Learned estimates of DFT results for real and hypothetical materials (not simulated directly):

Ho2Se3 in Pnma by ML-r2SCAN => highest phonon frequency 221 cm-1
Ca2GeB2O7 in #2 by ML-r2SCAN => highest phonon frequency 1345 cm-1
Ca3Y2Ti3O12 in Ia-3d by ML-r2SCAN => highest phonon frequency 840 cm-1
BaNi4Si12 (barium nickel silicide) in #204 by ML-r2SCAN => highest phonon frequency 390 cm-1
NH4Zn2(BO3)F2 in #146 by ML-r²SCAN+rVV10 => highest phonon frequency 3665 cm-1
CdZnTeS in #156 by ML-r2SCAN => highest phonon frequency 301 cm-1
BaCaFeF7 (barium calcium iron fluoride) in #13 by ML-r²SCAN+U => highest phonon frequency 580 cm-1
Ca2TeO5 in C2/c by ML-r2SCAN => highest phonon frequency 779 cm-1
huntite-type samarium ferroborate by ML-r²SCAN+U => highest phonon frequency 1394 cm-1
K2Li14Pb3O14 (potassium lithium lead oxide) in #71 by ML-r2SCAN => highest phonon frequency 716 cm-1
Cd4MnTe4Se in #82 by ML-r²SCAN+rVV10 => highest phonon frequency 199 cm-1
KY(SO4)2 in P-1 by ML-r2SCAN => highest phonon frequency 1289 cm-1
Sr9ZrSc3Cu3Se17 in P-1 by ML-r²SCAN+rVV10 => highest phonon frequency 283 cm-1
RbLiF2 in C2/c by ML-r2SCAN => highest phonon frequency 634 cm-1
LuLa15O24 in C2 by ML-r2SCAN => highest phonon frequency 547 cm-1
BaSrZn2F8 (barium strontium zinc fluoride) in #82 by ML-r2SCAN => highest phonon frequency 505 cm-1
Sr3W2N6 (strontium tungsten nitride) in #44 by ML-r2SCAN => highest phonon frequency 984 cm-1
UNb3O10 in Fddd by ML-r²SCAN+U => highest phonon frequency 975 cm-1
BaSr3S4 (barium strontium sulfide) in #221 by ML-r²SCAN+rVV10 => highest phonon frequency 280 cm-1
InVO3 (indium vanadium oxide) in #1 by ML-r²SCAN+U => highest phonon frequency 712 cm-1
AsP in #36 by ML-r²SCAN+rVV10 => highest phonon frequency 435 cm-1
MgHgO2 (magnesium mercury oxide) in #15 by ML-r2SCAN => highest phonon frequency 709 cm-1
LaFe3 intermetallic in #164 by ML-r2SCAN => highest phonon frequency 264 cm-1
B2HfO5 in Pnma by ML-r2SCAN => highest phonon frequency 1512 cm-1
CuBa2Nb2O8 in R-3 by ML-r2SCAN => highest phonon frequency 842 cm-1
C3H4AgN7O in #2 by ML-r²SCAN+rVV10 => highest phonon frequency 3239 cm-1
MgPbF6 (magnesium lead fluoride) in #148 by ML-r²SCAN+U => highest phonon frequency 602 cm-1
Sr6InCr(BO3)6 in #148 by ML-r²SCAN+U => highest phonon frequency 1378 cm-1
Ti2Ge3Si in #20 by ML-r2SCAN => highest phonon frequency 357 cm-1
LaCu3 intermetallic in #221 by ML-r2SCAN => highest phonon frequency 184 cm-1
La2OSe2 in P21/c by ML-r2SCAN => highest phonon frequency 431 cm-1
NiBOF3 in P21/c by ML-r2SCAN => highest phonon frequency 1391 cm-1